Properties predicted by machine learning for real and hypothetical materials.

crystal & space group & functional & reflectance at the dip minimum [%] \\
\hline
rhombohedral GaZn$_{2}$Ni & R3m, No. 160 & ML-r2SCAN meta-GGA & 48.7 \\
tetragonal Ga$_{5}$ZnCo$_{2}$ & P4$_{2}$/m, No. 84 & ML-r2SCAN meta-GGA & 48.0 \\
rhombohedral AgOsO$_{3}$ & R$\bar{3}$c, No. 167 & ML-r2SCAN meta-GGA & 25.1 \\
tetragonal TlMo$_{4}$V$_{5}$ & P4/mmm, No. 123 & ML-r2SCAN meta-GGA & 55.0 \\
Cu3ScO4 & Pmn21 & ML-r2SCAN meta-GGA & 8.3 \\
Sr2CaRh4Sn3 & P-4m2 & ML-r2SCAN meta-GGA & 46.7 \\
LaNbGe3 & P63/mmc & ML-r2SCAN meta-GGA & 48.3 \\
tetragonal In$_{2}$Rh$_{2}$CoMnTi$_{2}$ & P$\bar{4}$m2, No. 115 & ML-r2SCAN meta-GGA & 45.9 \\
tetragonal SnAg$_{15}$Ba$_{4}$ & P4/mmm, No. 123 & ML-r2SCAN meta-GGA & 56.5 \\
tetragonal Os$_{2}$UGe$_{2}$ & I4/mmm, No. 139 & ML-r2SCAN meta-GGA & 41.0 \\
hexagonal GaZr$_{4}$AsN$_{2}$ & P$\bar{6}$m2, No. 187 & ML-r2SCAN meta-GGA & 50.4 \\
tetragonal In$_{3}$AgHf$_{2}$ & P4/mmm, No. 123 & ML-r2SCAN meta-GGA & 50.6 \\
orthorhombic NiIr$_{2}$Mg$_{2}$ & Immm, No. 71 & ML-r2SCAN meta-GGA & 49.7 \\
tetragonal Cu$_{8}$CaSe$_{4}$ & I4/m, No. 87 & ML-r2SCAN meta-GGA & 33.5 \\
orthorhombic IrRhCr$_{2}$ & Cmmm, No. 65 & ML-r2SCAN meta-GGA & 58.3 \\
hexagonal Zn$_{2}$Ru$_{3}$Sc$_{3}$As & P$\bar{6}$2m, No. 189 & ML-r2SCAN meta-GGA & 48.6 \\
HfPd2Si2 & Pmmn & ML-r2SCAN meta-GGA & 45.5 \\
tetragonal TiCo$_{2}$Y$_{3}$ & P4/mmm, No. 123 & ML-r2SCAN meta-GGA & 46.1 \\
cubic Zn$_{6}$PtIrBa$_{2}$ & Fm$\bar{3}$m, No. 225 & ML-r2SCAN meta-GGA & 29.9 \\
tetragonal La$_{3}$Sr$_{10}$Sb$_{8}$Se$_{2}$O & I4/mcm, No. 140 & ML-r2SCAN+rVV10 & 30.4 \\
Ti6STe3Se2 & C2/m & ML-r2SCAN+rVV10 & 34.4 \\
tetragonal MnRbTe$_{2}$ & I$\bar{4}$m2, No. 119 & ML-r2SCAN+rVV10 & 4.7 \\
Ca2Au4Zn3Bi & P-4m2 & ML-r2SCAN meta-GGA & 63.7 \\
monoclinic Sn$_{4}$Ni$_{5}$Fe & Cm, No. 8 & ML-r2SCAN meta-GGA & 44.1 \\